Learned estimates of DFT results (not simulated directly)

When a-Ni86P14 is calculated with ML-r2SCAN meta-GGA (remark: a learned potential made the glass), the mean bond length is 2.461 Å.
When YPS4 (yttrium thiophosphate) in I41/amd, no. 141 is calculated with ML-GW (G0W0 from r2SCAN), the estimated least direct gap is 3.93 eV.
When Er2CoCu in P21/m is calculated with ML-r2SCAN meta-GGA, the elastic constant (C11) is 106 GPa.
When Mn2CuS6 in Pnnm, no. 58 is calculated with ML-r2SCAN meta-GGA, the estimated band gap with spin-orbit coupling is 0.00 eV.
When K3TlF6 in P21/c is calculated with ML-HSE06 hybrid DFT, the estimated least direct gap is 6.02 eV.
When Ba6Sn2NF in P2/c, no. 13 is calculated with ML-r2SCAN+rVV10 shifted to the HSE06 gap, the onset of direct absorption at 1 per μm is 0.54 eV.
When NaY3SnS7 in P63, no. 173 is calculated with ML-r2SCAN meta-GGA, the hole mass (in the ab plane) is 1.65 m_e.
When BaIrGe in I-42m, no. 121 is calculated with ML-r2SCAN meta-GGA, the highest plasma frequency is 3.00 eV.
We ran ML-r2SCAN meta-GGA on BaYMnS4 in P-1, no. 2 and found that its mean sound speed is 2.63 km/s.
We ran ML-r2SCAN meta-GGA on Mn12Cr3Fe4SnW20 in P-3m1, no. 164 and found that its elastic constant (C33) is 370 GPa.
When Nb4RhZn in C2/c, no. 15 is calculated with ML-r2SCAN meta-GGA, the interband ε2 (0.75 eV) is 77.
When Na3HfF7 in Cm, no. 8 is calculated with ML-r2SCAN + spin-orbit coupling, the r2SCAN gap with the coupling is 7.20 eV.
We ran ML-r2SCAN meta-GGA on Ce2NiGeP10Pt in P21, no. 4 and found that its zero point energy is 47.7 meV/atom.
When C5H10Br2O6 in P21, no. 4 is calculated with ML-r2SCAN+rVV10 shifted to the HSE06 gap, the Abbe number is 50.6.
When Ta6PdPt in I4/mmm is calculated with ML-r2SCAN meta-GGA, the states at Fermi level is 0.82 per eV per atom.
When Sc12Ni6Au in Im-3 is calculated with ML-r2SCAN+rVV10, the size of the spin polarisation at Fermi level is 19.7 %.